Estimates, from a fitted model

# ML-estimated melting point [K]; ML-estimated thermal conductivity [W m⁻¹ K⁻¹]; ML-estimated bulk modulus B [GPa]
ErLiZn<sub>11</sub> is 1046 36.5 80
GaSn<sub>8</sub>Se<sub>2</sub>Br<sub>15</sub> is 552 0.443 17
VGe is 1613 7.2 150
LaPd<sub>13</sub> is 1755 34.5 170
K<sub>5</sub>TaF<sub>10</sub> is 913 1.25 27
K<sub>0.23</sub>Cs<sub>0.77</sub>Cl is 892 0.72 18
Tl<sub>2</sub>Sn(AsP<sub>3</sub>)<sub>2</sub> is 789 1.24 33
GeO is 1023 6.4 40
sulfur tetrabromide (SBr<sub>4</sub>) is 308 0.98 9
Yb<sub>2</sub>Al<sub>6</sub>CO<sub>10</sub> is 2167 4.87 130
Ta<sub>2</sub>TiW<sub>6</sub> is 2936 51 270
CaEr is 1248 29.6 28
NaLi<sub>2</sub>InF<sub>6</sub> is 1113 2.34 47
GaNbS<sub>4</sub> is 1265 2.31 33
Eu<sub>3</sub>Ta<sub>3</sub>Fe<sub>4</sub>O<sub>18</sub> is 1909 3.56 150
Rb3NiI5 is 703 0.59 11
La<sub>2</sub>I<sub>3</sub>F<sub>21</sub> is 518 0.82 21
SrAg2Mg(AsO4)2 is 1272 1.53 80
LiAuBr<sub>4</sub> is 484 0.69 15
InPb<sub>4</sub> is 504 19.0 39
I4<sub>1</sub>/a LiH<sub>4</sub>F<sub>5</sub> is 298 2.61 19
HfCu<sub>2</sub> is 1439 23.7 130
NaLiCoSbF<sub>8</sub> is 820 1.42 44
CaSiP<sub>2</sub> is 1592 7.7 65